TaCs3Te4 (I-43m)
functional: ML-r2SCAN+rVV10
distance to the next conduction band: 0.0 eV

Ga4TlNaK2Br8 (P3)
functional: ML-r2SCAN+rVV10
distance to the next conduction band: 0.3 eV

GaHS (Cm)
functional: ML-r2SCAN+rVV10
distance to the next conduction band: 0.7 eV

C12H13Br3S (Fmm2)
functional: ML-r2SCAN+rVV10
distance to the next conduction band: 0.0 eV

IBr (P21/c)
functional: ML-r2SCAN+rVV10
distance to the next conduction band: 0.0 eV

AgTl7Cs32I5Cl35 (P-1)
functional: ML-r2SCAN+rVV10
distance to the next conduction band: 0.1 eV

BaCd3Br8 (R-3m)
functional: ML-r2SCAN+rVV10
distance to the next conduction band: 0.8 eV

Bi6Be4Se13 (P21/m)
functional: ML-r2SCAN+rVV10
distance to the next conduction band: 0.0 eV

Cu3Na2KN2 (R-3m)
functional: ML-DFT (r2SCAN)
distance to the next conduction band: 1.2 eV

CsAgThSe3 (Cmcm)
functional: ML-r2SCAN+rVV10
distance to the next conduction band: 0.1 eV

C14H11ClN2O (P-1)
functional: ML-r2SCAN+rVV10
distance to the next conduction band: 0.1 eV

ZrNaRbSe3 (P3m1)
functional: ML-r2SCAN+rVV10
distance to the next conduction band: 0.7 eV

Ag2GeSiS4 (Pmn21)
functional: ML-DFT (r2SCAN)
distance to the next conduction band: 0.1 eV

Na2LaAcF8 (I-4m2)
functional: ML-DFT (r2SCAN)
distance to the next conduction band: 0.0 eV

Cr2O11Nb2 (Pnma)
functional: ML-DFT (r2SCAN)
distance to the next conduction band: 0.0 eV

Hf4H6CdO6 (P-1)
functional: ML-r2SCAN+rVV10
distance to the next conduction band: 0.3 eV